{"formula": "Zn3Se2S", "sg": "#9", "case": "Se-site vacancy, in the growth environment that most promotes this defect", "xc": "ML-r2SCAN+rVV10 with HSE06 band edges", "remark": "further charges may be stable", "formation energy at the VBM for charge state +2 [eV]": -0.45}